Surrogate-model predictions

Q: What does ML-estimated r2SCAN give for N_C–V_C pair [+3] in SiC (3C)?
A: The migration barrier is 4.77 eV.

Task: estimate the ML-estimated r2SCAN result for Bi migration by the interstitial mechanism in BN (space group P63/mmc) (hexagonal, charge +1).
Answer: migration barrier 0.27 eV

Task: estimate the ML-predicted r2SCAN result for Te substituting Ge and migrating via a Ge vacancy carrying total charge 0 in Ge (diamond-cubic).
Answer: activation energy for migration 1.1 eV

Task: estimate the ML-estimated r2SCAN result for the -1 state of the interstitial Ga atom in Si3N4 (β-phase).
Answer: hopping barrier for long-range diffusion 0.19 eV

Q: What does ML-estimated r2SCAN give for the Fe interstitial, q = +1 in cuprite Cu2O?
A: The energy barrier for diffusion (excluding formation) is 0.43 eV.

Task: estimate the ML-predicted HSE06 result for P on interstitial sites with charge +3 in polar orthorhombic HfO2.
Answer: activation energy for migration 1.67 eV

Task: estimate the ML-HSE06 result for interstitial Ge [0] in GaSb (zinc-blende).
Answer: migration barrier 0.68 eV

Q: What does ML-estimated r2SCAN give for Ni-site F with an adjacent Ni vacancy in NiSi (orthorhombic)?
A: The hopping barrier for long-range diffusion is 2 eV.